{"compound": "melt-quenched amorphous 55SiO2–45ZrO2 (mol%)", "method": "ML-r2SCAN+rVV10", "remark": "a learned potential made the glass", "modulus of elasticity in tension [GPa]": 83}
{"compound": "CdGeAs2 (100) (I-42d) with a NaCl (100) (Fm-3m) overlayer", "method": "ML-r2SCAN+rVV10 with HSE06 band edges", "valence band offset ΔE_v (positive if lower in the substrate) [eV]": -3.2}
{"compound": "melt-quenched amorphous Si50H24N26 (ρ = 2.154 g/cm³)", "method": "ML-r2SCAN+rVV10", "remark": "a learned potential made the glass", "energy of formation [eV per atom]": -0.4}
{"compound": "MoBiSc", "space_group": "R3m, no. 160", "method": "ML-r2SCAN, quasi-harmonic to first order", "r2SCAN-calculated average linear thermal expansivity at room temperature [ppm/K]": 10}
{"compound": "Ca2Si (001) (Pnma) contacted by Ag2F (10-10) (P-3m1)", "method": "ML-r2SCAN+rVV10 with HSE06 band edges", "remark": "this method failed a lab check", "n-type Schottky barrier height [eV]": 0.8}
{"compound": "melt-quenched amorphous Si0.69Nb0.22La0.09O1.377N0.459", "method": "ML-r2SCAN+rVV10", "remark": "a learned potential made the glass", "modulus of elasticity in tension [GPa]": 97}
{"compound": "Pb4YLa3O14", "space_group": "P-1, no. 2", "method": "ML-r2SCAN+rVV10", "heat of formation [eV per atom]": -2.4}
{"compound": "CuSbS2 (001) (Pnma) with a ZnSe (110) (F-43m) overlayer", "method": "ML-r2SCAN+rVV10 with HSE06 band edges", "valence band offset ΔE_v (positive if lower in the substrate) [eV]": -0.2}